# Surrogate-model predictions for materials that may not exist (not calculations)

According to ML-r²SCAN+rVV10, InRbI4 [P21/c, no. 14] has a V/N of 45.4 Å³/atom.
At the ML-DFT (r2SCAN) level, Cu2TiP2 [P-3m1, no. 164] shows a V/N of 14.1 Å³/atom.